# Values estimated by a neural network for real and hypothetical materials (not calculations)

Calculations on tetragonal La₂YInO (space group P4/mmm) with ML-r2SCAN+rVV10 yield a crystal binding energy relative to isolated atoms of 5.28 eV/atom.
With ML-r²SCAN, we obtain for orthorhombic RaTi₃Sn₇O₂₁ (space group Pnma) (at T = 300 K) a four-phonon scattering as a percentage of all scattering of heat-carrying phonons of 4.29.
Calculations on cubic CuSb (space group Fm3̄m) with ML-r²SCAN yield a visible light transmittance of a 10 nm film of 26.7 %.
With ML-r2SCAN+rVV10, we obtain for Ag2HgGeTe3S (space group P1) (at 300 K) an isochoric heat capacity Cv of 1.36 MJ/(m³ K).
Calculations on a neutral tellurium vacancy in tetragonal LaIn₃Te₆ (space group P4/ncc) with ML-r2SCAN+rVV10 yield a change in net spin moment caused by a single vacancy of -0.001 μB.
With ML-r2SCAN+U+rVV10 shifted to the HSE06 gap, we obtain for triclinic Ru(O₂)F₂ (space group P1̄) a Δn(λ → ∞) of 0.86.
With ML-r²SCAN, we obtain for orthorhombic Ga₂Cu₁₅Si₈Ir₁₅ (space group Fmmm) a spin polarization at the Fermi level of -1 %.
Calculations on orthorhombic V₁₆Te₁₅Cl (space group Fmm2) with ML-r²SCAN yield a magnetisation μ_0M of 0.004 T.
With ML-r2SCAN+U and HSE06, we obtain for MnF4 (space group I41/a) a summed IR intensity ΣI_IR of 1822 km/mol.
With ML-r²SCAN, we obtain for La2Pt4Sn3Ge (space group P4/nmm) a real part of the dielectric function at 633 nm of -2.5.
Calculations on trigonal PtAgSb₂ (space group P3̄m1) with ML-r²SCAN yield a worst-axis resistivity scaling figure of merit ρ_0 × λ of 21.8 ×10⁻¹⁶ Ω m².
Calculations on Sc3AsO6 (space group R-3) with ML-r2SCAN+U and HSE06 yield a band center of the strongest IR absorption of 352 cm⁻¹.
With ML-r²SCAN, we obtain for Pd3Au2Sb (space group Cmmm) an Im ε_inter at ħω = 2 eV of 17.7.
With ML-r²SCAN, we obtain for BaYAl3O7 (space group Cmm2) a highest thickness-shear piezoelectric coupling K² of 7.5 %.
Calculations on Ba5OSe4 (space group I4) with ML-r2SCAN+rVV10 yield an electron effective mass along c of 0.62 m_0.
With ML-r²SCAN, we obtain for monoclinic Sr₃Al₂Cu₄ (space group C2/m) an elastic constant C13 of 27 GPa.